{"formula": "Sc2In7SnP4Pd4", "sg": "P3m1", "xc": "ML-r²SCAN", "ρλ product along the least favorable axis [×10⁻¹⁶ Ω m²]": 125}
{"formula": "orthorhombic Ca3Pt20Rh4Y21", "sg": "#71", "xc": "ML-r²SCAN", "ρλ product along the least favorable axis [×10⁻¹⁶ Ω m²]": 26.0}